Estimated by a model fitted to DFT

- film of trigonal CaI$_2$(0001) on rhombohedral RbLaSe$_2$(11-20): ML-predicted r²SCAN+rVV10 work of separation W$_{sep}$ 0.23 J m-2
- film of cubic Cr(110) on cubic Ta(100): ML-predicted r²SCAN+rVV10 work of separation W$_{sep}$ 3.78 J m-2
- film of hexagonal MoC(10-10) on orthorhombic CaPtO$_3$(011): ML-predicted r²SCAN+rVV10 (remark: this method failed a lab check: work of separation) work of separation W$_{sep}$ 2.63 J m-2
- film of orthorhombic TaIrTe$_4$(001) on hexagonal ZnS(10-10): ML-predicted r²SCAN+rVV10 (remark: this method failed a lab check: work of separation) work of separation W$_{sep}$ 0.44 J m-2